Machine-learning estimates, not calculations

According to ML-predicted HSE06, the 1NN complex of the C_Hf substitutional defect with Ta at a site normally held by Hf in m-HfO2 has a binding energy evaluated at mid-gap of 0.54 eV.